Estimates, from a fitted model

Columns: ML-estimated energy gap [electron-volts]; ML-estimated volume per atom [Å³ per atom]; ML-estimated energy of formation [eV/atom]; ML-estimated highest zone-center phonon frequency [cm^-1]; ML-estimated high-frequency dielectric constant
Na₄PtRuO₆ is 0.80, 11.2, -1.48, 600, 5.1
In2SiPbS6 is 2.24, 23, -0.73, 557, 6.7
IrPO is 2.33, 12.2, -1.38, 679, 9.3
Ba₂Tm₂O₅ (space group Pna2₁, no. 33) is 4.92, 17.1, -3.54, 634, 3.68
Bi₃SbGeSe₇ is 0.49, 27, -0.31, 203, 21.8
TeAlO₃ is 4.23, 12.8, -2.22, 809, 3.94
NaPOsS4 is 1.94, 22, -0.62, 579, 5.5
BaP₂Be₂ is 1.17, 18.3, -0.85, 562, 8.8